These calculated values have been blurred a little, so none is exact.

Approximate r²SCAN puts the segregation energy relative to bulk germanium for the O interstitial at the interface between GaAs and the Ge(001) substrate (1.55×10¹⁴ per cm²) (remark: a nearly equal site gives another shift) at about -0.05 eV.
With approximate r²SCAN, the Em (3D) for the fluorine–vacancy pair moving on the oxygen sublattice in Y2O3 (Ia-3, bixbyite, q = +1) is 2.59 eV.
Estimated lowest site segregation energy ΔE_seg for a solid solution of aluminum in cobalt at a temperature of 700 K (approximate r²SCAN): -0.18 eV.
At the approximate HSE level, the binding energy for Fermi energy at mid-gap (energy released on pairing) for a Mg_Zn-Hf_In pair in InGaZnO4 (P2/m, an ordered alloy) is about 0.0 eV.
Method: approximate r2SCAN+rVV10 with HSE06 band edges; property: electron injection barrier; structure: a film of P6/mmm TaB2(10-11) on Cmce LaOS(201) (remark: this method failed a lab check: a barrier's change between two metals on one substrate); value: 1.75 eV.
When the a-ZrO2/crystalline Nb3HfN4 interface (remark: a learned potential made the glass) is treated with approximate r²SCAN, the unrelaxed work of separation is about 2.36 J/m2.
The table lists the approximate r²SCAN energy to move the impurity from the main interface site to the P site in the fourth atomic layer of InP for S in place of As or P at the interface of In0.5Al0.5As on InP(001) (1.43×10¹⁴ per cm²) as 0.01 eV.
If you need the binding energy for neutral defects (energy released on pairing) for an O_P-O_P pair in 3C-GaP (remark: the host may rearrange around O_P–O_P(0)), approximate HSE gives about 1.61 eV.
Approximate r2SCAN with HSE06 band edges puts the electron injection barrier for a Tl/Cd2SeTe(001) Schottky contact (remark: this method failed a lab check: a barrier's change between two contacts on one III–V crystal; this method failed a lab check: a barrier's change between two nitrides or other such compounds on Si or Ge) at about 0.15 eV.
Density functional theory with approximate dielectric-dependent hybrid with spin–orbit coupling puts the barrier height for electrons going from KNbO3 to CaHf0.25Ti0.75O3 for KNbO3/CaHf0.25Ti0.75O3 on SrTiO3(001) (remark: this method failed a lab check: barrier for electrons) at 0.74 eV.
For Sb_As at the In0.5Al0.5As/In0.5Ga0.5As(001) interface (1.44×10¹⁴ per cm²), approximate r²SCAN gives the interface segregation energy with respect to a bulk-like site in In0.5Al0.5As as about -0.1 eV.
Evaluating the E_rel (As site, GaAs interior, main interface site = 0) for Bi_As at the Al0.25Ga0.75As/GaAs(001) interface (1.56×10¹⁴ per cm²) with approximate HSE gives 0.02 eV.
For Hf on Zr's site next to Ti on Zr's site in monoclinic ZrO2 (P21/c), the charge-state transition level (1−/2−) referenced to the VBM at the approximate HSE level of theory is about 5.0 eV.
Next is a V_O-Ba_Hf pair in monoclinic HfO2, where approximate HSE puts the charge-state transition level (1−/2−) under the CBM at 0.54 eV.
